Surrogate-model predictions

Within ML-r2SCAN meta-GGA, tungsten hopping between interstitial positions in 4H-carborundum (+2 charge state) is found to have a migration barrier of 2.54 eV.